Estimated by a model fitted to DFT

compound & space group & system & method & remark & result \\
\hline
Ge & - & pair made of a substitutional La dopant and a substitutional Sb dopant & ML-estimated HSE & shallow levels aren't counted & charge-state transition level (+2/0) referenced to the VBM 0.01 eV \\
wurtzite GaN & P63mc & Ag on Ga's site next to P on N's site & ML-estimated HSE & shallow levels aren't counted & charge-state transition level (-1/-2) referenced to the VBM 2.1 eV \\